Machine-learning estimates, not calculations

## P6/mmm SrPd5(11-21) on P63/mmc Ti2AlN(0001)
estimated r2SCAN+rVV10 results
separation work: 4.5 J/m²

## NbRh3(110)/Y6WO12(01-12) junction
estimated r2SCAN+rVV10 results
remark: this method failed a lab check: work of separation
separation work: 2.3 J/m²

## Mn2Au(001)/NbP(001) junction
estimated r2SCAN+rVV10 results
separation work: 4.6 J/m²

## FeRh(100)/tetragonal BaTiO3(100) junction
estimated r2SCAN+rVV10 results
remark: this method failed a lab check: work of separation
separation work: 2.4 J/m²

## CaCrO4(100)/NdPO4(001) junction
estimated r2SCAN+rVV10 results
separation work: 1.1 J/m²

## TaN(10-10) (P-62m)/Cu2GeTe3(010) junction
estimated r2SCAN+rVV10 results
separation work: 2.1 J/m²

## Ba(110) on PtCoO2(11−20) (delafossite structure)
estimated r2SCAN+rVV10 results
remark: this method has passed no lab check, and failed one on pairs that react
ideal work of separation (W_sep): 2.5 J/m²

## ScAl3(110)/Ba2MgWO6(111) junction
estimated r2SCAN+rVV10 results
remark: this method failed a lab check: work of separation
separation work: 1.8 J/m²